Approximate values from a learned model for materials that may not exist (not simulated directly).

[ML-r2SCAN + SOC] Cu(NH3)2(NH2)Br in P21/c: spin-splitting coefficient αCB = 0.000 eV Å
[ML-r2SCAN meta-GGA] NbGeAs in P4/nmm, tetragonal: total density of states (TDOS) at EF = 0.24 per eV per atom
[ML-r2SCAN+rVV10] CuSnSeO6 in P-1, triclinic: estimated Eg^dir (with SOC) = 1.2 eV
[ML-r2SCAN+U] SrCo(CrO4)2 in P-1, triclinic: phonon free energy Fph(600 K) = -49 meV/atom